At the ML-DFT (r2SCAN) level, RuBe on amorphous HfO2 (remark: a learned potential made the glass) shows a rigid work of separation of 2.94 J m⁻².